Estimates, from a fitted model

For each compound: ML-estimated volume per atom V₀ [Å³]; ML-estimated bulk modulus [GPa]; ML-estimated Debye temperature θ_D [K]; ML-estimated thermal conductivity [W/(cm K)]
TlV2LiO6, 14.79 35 280 0.0138
Dy3AlC, 22.7 80 333 0.0277
Mo2P2O3, 13.54 120 412 0.078
Bi2HgSe4, 27.9 43 149 0.0062
Ba3Si2Ir2, 28.1 47 164 0.0197
Ca21Fe8Sb7C12, 21.0 62 335 0.0257
Sr3CaSb2O9, 14.09 120 454 0.0203
C8H20F2CoN4Se4, 10.75 16 266 0.0203